Surrogate-model predictions

cubic YPt3 (100) grown on cubic BP (100) was studied in ML-estimated r2SCAN+rVV10 (remark: this method failed a lab check: work of separation), where its W_sep equals 4.24 J/m2.
Within ML-estimated r2SCAN+rVV10, Fm-3m Ag(100) on P-43m Cu3VS4(100) (remark: this method failed a lab check: work of separation) is found to have a W_sep of 1.13 J/m2.
Ba (110) in contact with CeO2 (110) was studied in ML-estimated r2SCAN+rVV10 (remark: this method failed a lab check: a work of adhesion's change between two substrates), where its W_sep equals 1.91 J/m2.
Within ML-estimated r2SCAN+rVV10, cubic LaMg2 (111) grown on orthorhombic Na2PtO2 (011) (remark: this method failed a lab check: work of separation) is found to have a W_sep of 1.11 J/m2.
Within ML-estimated r2SCAN+rVV10, tetragonal Ta2Ni (211) grown on tetragonal Nb5Te4 (100) is found to have a W_sep of 1.94 J/m2.
orthorhombic ZrTe5 (010) grown on cubic V3Ge (110) was studied in ML-estimated r2SCAN+rVV10, where its W_sep equals 2.78 J/m2.
NiAs-type RhTe (10-11) grown on D03 Fe3Si (110) was studied in ML-estimated r2SCAN+rVV10, where its W_sep equals 2.93 J/m2.
Within ML-estimated r2SCAN+rVV10, body-centered tetragonal In (101) grown on tetragonal Ba2ZrO4 (001) (remark: this method failed a lab check: work of separation) is found to have a W_sep of 0.73 J/m2.
bcc W (100) grown on pyrochlore Bi2Ru2O7 (100) was studied in ML-estimated r2SCAN+rVV10, where its W_sep equals 4.38 J/m2.
cubic ScS (100) grown on cubic Nb3Ge (100) was studied in ML-estimated r2SCAN+rVV10, where its W_sep equals 2.03 J/m2.
cubic SnTe (111) grown on rhombohedral CsICl2 (12-32) was studied in ML-estimated r2SCAN+rVV10, where its W_sep equals 0.21 J/m2.
Within ML-estimated r2SCAN+rVV10, δ-NbN (100) grown on α-Pa (101) is found to have a W_sep of 3.61 J/m2.
Within ML-estimated r2SCAN+rVV10, TiSi2-type RuAl2 (101) grown on orthorhombic GeF2 (100) is found to have a W_sep of 1.82 J/m2.
Within ML-estimated r2SCAN+rVV10, P63/mmc V2AlC(0001) on R-3 SbI3(0001) (remark: this method failed a lab check: work of separation) is found to have a W_sep of 1.79 J/m2.
orthorhombic BaI2 (100) grown on cubic ZrO2 (110) was studied in ML-estimated r2SCAN+rVV10, where its W_sep equals 0.43 J/m2.
Within ML-estimated r2SCAN+rVV10, hexagonal Nd (0001) grown on tetragonal TiAl3 (001) is found to have a W_sep of 2.7 J/m2.